Approximate values from a learned model.

Q: What does ML-DFT-r2SCAN give for Cs6O6W [R-3]?
A: The hole mass is 7.2 m_e.

Q: What does ML-r²SCAN+rVV10 give for Tl2NpSb2Te6 [C2/m]?
A: The hole mass is 0.49 m_e.

Q: What does ML-DFT-r2SCAN give for Cs2K3O6Os [C2/m]?
A: The hole mass is 13.1 m_e.

Q: What does ML-r²SCAN+U give for Sr2NiIrO6 [Fm-3m]?
A: The hole mass is 2.48 m_e.

Q: What does ML-HSE06 with spin-orbit coupling where it matters, averaged at 300 K, over all directions give for Ag2GaS3SeTl [P1]?
A: The mean hole mass in HSE06 is 0.81 mₑ.

Q: What does ML-DFT-r2SCAN give for Cd3Y2WO9 [P-3m1]?
A: The hole mass is 2.28 m_e.

Q: What does ML-DFT-r2SCAN give for NaSi2O4(OH)·H2O [Fdd2]?
A: The hole mass is 12.4 m_e.

Task: estimate the ML-DFT-r2SCAN result for AlBa3N2Nb2O8 [P2/m].
Answer: hole mass 2.24 m_e

Q: What does ML-r²SCAN+rVV10 give for GeK2OSSe [C2/m]?
A: The hole mass is 2.29 m_e.

Q: What does ML-r²SCAN+rVV10 give for Ba6Bi3Br5Na2 [I-4m2]?
A: The hole mass is 0.74 m_e.

Task: estimate the ML-r²SCAN+rVV10 result for Ga3S6Sb [R3].
Answer: hole mass 1.19 m_e

Q: What does ML-DFT-r2SCAN give for CeLi3S6Y2 [C2/m]?
A: The hole mass is 37 m_e.

Q: What does ML-r²SCAN+rVV10 give for O5SbW [P21/c]?
A: The hole mass is 3.9 m_e.

Task: estimate the ML-r²SCAN+U result for Na3O12U4 [R-3].
Answer: hole mass 45 m_e

Task: estimate the ML-r²SCAN+rVV10 result for C8H8Br2O6 [P21/c].
Answer: hole mass 4.8 m_e

Q: What does ML-r²SCAN+rVV10 give for C14H10PbN6O6 [P-1]?
A: The hole mass is 9.0 m_e.